Formula	Method	Remark	Result
GaAsP (31.25% P)/AlGaAs (43.75% Al) heterostructure on GaAs(110)	ML-HSE06+SOC	this method failed a lab check	valence band offset E_v(GaAs0.6875P0.3125) − E_v(Al0.4375Ga0.5625As) 0.16 eV
InGaN (25% In)/In0.3125Al0.5625Ga0.125N heterostructure on AlN(0001)	ML-HSE06+SOC	this method failed a lab check	valence band offset E_v(In0.25Ga0.75N) − E_v(In0.3125Al0.5625Ga0.125N) 0.24 eV
In0.9375Ga0.0625As/In0.5625Al0.4375As0.75Sb0.25 on Al0.3125Ga0.6875Sb(001)	ML-HSE06+SOC	this method failed a lab check	valence band offset E_v(In0.9375Ga0.0625As) − E_v(In0.5625Al0.4375As0.75Sb0.25) -0.04 eV
GaAs0.625P0.375/In0.125Ga0.875As0.3125Sb0.6875 on AlAs0.3125P0.6875(001)	ML-HSE06+SOC	this method failed a lab check	valence band offset E_v(GaAs0.625P0.375) − E_v(In0.125Ga0.875As0.3125Sb0.6875) -1.17 eV
MgS/InAsP (6.25% P) heterostructure on InAs(001)	ML-HSE06+SOC	this method failed a lab check	valence band offset E_v(MgS) − E_v(InAs0.9375P0.0625) -1.93 eV
InAs/InAlSb (25% In) heterostructure on GaAs(001)	ML-HSE06+SOC	this method failed a lab check	valence band offset E_v(InAs) − E_v(In0.25Al0.75Sb) -0.58 eV
In0.5625Ga0.4375As0.5P0.5/GaP heterostructure on In0.25Al0.75As(001)	ML-HSE06+SOC	this method failed a lab check	valence band offset E_v(In0.5625Ga0.4375As0.5P0.5) − E_v(GaP) -0.02 eV
ZnCdSe (31.25% Zn)/In0.5625Ga0.4375As0.0625P0.9375 heterostructure on InP(001)	ML-HSE06+SOC	this method failed a lab check	valence band offset E_v(Zn0.3125Cd0.6875Se) − E_v(In0.5625Ga0.4375As0.0625P0.9375) -0.48 eV
GaSb/In0.3125Al0.6875As0.4375Sb0.5625 heterostructure on InP(001)	ML-HSE06+SOC	this method failed a lab check	valence band offset E_v(GaSb) − E_v(In0.3125Al0.6875As0.4375Sb0.5625) 0.60 eV
InAlAs (25% In)/In0.1875Al0.8125As0.9375P0.0625 heterostructure on Ge(110)	ML-HSE06+SOC	this method failed a lab check	valence band offset E_v(In0.25Al0.75As) − E_v(In0.1875Al0.8125As0.9375P0.0625) 0.11 eV
Ge/SnGe (12.5% Ge) heterostructure on Si0.0625Ge0.9375(001)	ML-HSE06+SOC	this method failed a lab check	valence band offset E_v(Ge) − E_v(Sn0.875Ge0.125) -0.49 eV
InGaAs (37.5% In)/InSb heterostructure on GaSb(001)	ML-HSE06+SOC	this method failed a lab check	valence band offset E_v(In0.375Ga0.625As) − E_v(InSb) -0.66 eV
In0.5Ga0.5As0.5Sb0.5/In0.75Ga0.25As0.1875P0.8125 on InAs0.5P0.5(001)	ML-HSE06+SOC	this method failed a lab check	valence band offset E_v(In0.5Ga0.5As0.5Sb0.5) − E_v(In0.75Ga0.25As0.1875P0.8125) 0.62 eV
ZnCdTe (18.75% Zn)/CdMgTe (12.5% Cd) heterostructure on ZnTe(001)	ML-HSE06+SOC	this method failed a lab check	valence band offset E_v(Zn0.1875Cd0.8125Te) − E_v(Cd0.125Mg0.875Te) 0.64 eV
ZnCdS (50% Zn)/InGaP (50% In) heterostructure on GaAs(110)	ML-HSE06+SOC	this method failed a lab check	valence band offset E_v(Zn0.5Cd0.5S) − E_v(In0.5Ga0.5P) -1.03 eV
Si0.25Ge0.75/GaAs0.8125Sb0.1875 on GaAs(110)	ML-HSE06+SOC	this method failed a lab check	valence band offset E_v(Si0.25Ge0.75) − E_v(GaAs0.8125Sb0.1875) 0.11 eV